Machine-learning estimates, not calculations

Compound, Space group, System, Functional, Remark, Result
ordered Hf₀.₅Zr₀.₅O₂, Pc, "fluorine–silicon complex (Fᵢ–Si_O), compositionally ordered alloy", ML-predicted HSE, shallow levels aren't counted, (+/−) CTL above the VBM 3.25 eV
wurtzite gallium nitride, P6₃mc, beryllium–fluorine complex (Beᵢ–F_N), ML-predicted HSE, shallow levels aren't counted, (4+/2+) CTL above the VBM 1.43 eV
cubic Sc2O3, Ia-3, P on O's site next to Te on O's site, estimated HSE, shallow levels aren't counted, (5+/3+) CTL above the VBM 2.08 eV
rutile germanium dioxide, -, gallium–cadmium complex (Ga_Ge–Cd_Ge), ML-HSE, shallow levels aren't counted, (0/−) CTL above the VBM 0.64 eV
sphalerite-type cadmium telluride, -, chromium–vacancy complex (Crᵢ–Vac_Te), ML-estimated HSE, shallow levels aren't counted, (2+/+) CTL above the VBM 0.9 eV
bixbyite In2O3, Ia-3, As on In's site next to a vacancy of O, ML-HSE, shallow levels aren't counted, (4+/2+) CTL above the VBM 1.35 eV
4H-silicon carbide, P6₃mc, carbon–bismuth complex (Cᵢ–Bi_Si), surrogate HSE, shallow levels aren't counted, (0/−) CTL above the VBM 1.87 eV
wurtzite AlN, P63mc, B on Al's site next to Sr on Al's site, ML-estimated HSE, shallow levels aren't counted, (2+/+) CTL above the VBM 0.08 eV